Estimates from a network trained on simulations for real and hypothetical materials:

Within ML-r²SCAN+rVV10, K3Y2AcSe6 (space group C2/m) is found to have a conduction-band density-of-states effective mass of 1.27 m_e.

Fr3OsF7 (space group P4/mbm, tetragonal) was studied in ML-r²SCAN, where its conduction-band density-of-states effective mass equals 17.3 m_e.

Within ML-r²SCAN+rVV10, KHS4 (space group P-1, triclinic) is found to have a conduction-band density-of-states effective mass of 2.42 m_e.

BaCe2Fe2F14 (space group P63/mmc, hexagonal) was studied in ML-r²SCAN+U, where its conduction-band density-of-states effective mass equals 23.8 m_e.

Within ML-r²SCAN+rVV10, MgCd3S4 (space group Pmn21, orthorhombic) is found to have a conduction-band density-of-states effective mass of 0.203 m_e.

Within ML-r²SCAN+rVV10, NaTl5I6 (space group C2/m) is found to have a conduction-band density-of-states effective mass of 0.61 m_e.

Within ML-r²SCAN+rVV10, Cs2Nb3O5Br7 (space group C2/c) is found to have a conduction-band density-of-states effective mass of 6.5 m_e.

Tl4CrI5 (space group R3m, rhombohedral) was studied in ML-r²SCAN+rVV10, where its conduction-band density-of-states effective mass equals 2.34 m_e.

RbAlBr6 (space group P1, triclinic) was studied in ML-r²SCAN+rVV10, where its conduction-band density-of-states effective mass equals 7.7 m_e.

Within ML-r²SCAN+U, LiPdFeF6 (space group P321, trigonal) is found to have a conduction-band density-of-states effective mass of 22.3 m_e.

Within ML-r²SCAN, CaAg(SO3)2 (space group C2/c, monoclinic) is found to have a conduction-band density-of-states effective mass of 11.7 m_e.

SrCa3Th4Sb8 (space group P-6, hexagonal) was studied in ML-r²SCAN+rVV10, where its conduction-band density-of-states effective mass equals 0.65 m_e.

BaLu8MgNiO15 (space group R3m, rhombohedral) was studied in ML-r²SCAN+U, where its conduction-band density-of-states effective mass equals 3.9 m_e.

Within ML-r²SCAN, Rb3P6N11 (space group P4132, cubic) is found to have a conduction-band density-of-states effective mass of 0.55 m_e.

BiPbS2Br (space group C2/m) was studied in ML-r²SCAN, where its conduction-band density-of-states effective mass equals 0.49 m_e.

Within ML-r²SCAN, CuInSeS (space group Cc, monoclinic) is found to have a conduction-band density-of-states effective mass of 0.066 m_e.

CsSi3P2 (space group Amm2, orthorhombic) was studied in ML-r²SCAN+rVV10, where its conduction-band density-of-states effective mass equals 0.73 m_e.

NaGdZr2O6 (space group Pmn21, orthorhombic) was studied in ML-r²SCAN, where its conduction-band density-of-states effective mass equals 1.64 m_e.

NbHPo2 (space group R3m, rhombohedral) was studied in ML-r²SCAN+rVV10, where its conduction-band density-of-states effective mass equals 1.43 m_e.

Within ML-r²SCAN+rVV10, GaScS3 (space group Cmc21, orthorhombic) is found to have a conduction-band density-of-states effective mass of 2.05 m_e.

Within ML-r²SCAN+rVV10, K6Zn3Ge7Se22 (space group P21) is found to have a conduction-band density-of-states effective mass of 2.15 m_e.

Cs3NaYbDy3O8 (space group P-4m2) was studied in ML-r²SCAN, where its conduction-band density-of-states effective mass equals 9.9 m_e.

Within ML-r²SCAN+rVV10, Te12H11CuAgP3O (space group P-1, triclinic) is found to have a conduction-band density-of-states effective mass of 1.28 m_e.

Sb12H13N3O4S (space group P-1, triclinic) was studied in ML-r²SCAN+rVV10, where its conduction-band density-of-states effective mass equals 1.71 m_e.

Na2LiPuBr6 (space group R3, rhombohedral) was studied in ML-r²SCAN+rVV10, where its conduction-band density-of-states effective mass equals 20.2 m_e.

C9Rb9Cl3 (space group P-1, triclinic) was studied in ML-r²SCAN+rVV10, where its conduction-band density-of-states effective mass equals 1.53 m_e.

Within ML-r²SCAN, Cs3Ru(PO4)2 (space group P-3m1, trigonal) is found to have a conduction-band density-of-states effective mass of 11.6 m_e.

Cs2IrH7 (space group C2/c) was studied in ML-r²SCAN, where its conduction-band density-of-states effective mass equals 1.77 m_e.

Within ML-r²SCAN, TiBi9AuF12 (space group Pbcn, orthorhombic) is found to have a conduction-band density-of-states effective mass of 0.96 m_e.

C26H30O19 (space group C2) was studied in ML-r²SCAN, where its conduction-band density-of-states effective mass equals 10.8 m_e.

Within ML-r²SCAN+U, Tl3MoF6 (space group C2/m, monoclinic) is found to have a conduction-band density-of-states effective mass of 0.56 m_e.

Within ML-r²SCAN+U, CaMoSn(PO4)3 (space group R3c, rhombohedral) is found to have a conduction-band density-of-states effective mass of 0.46 m_e.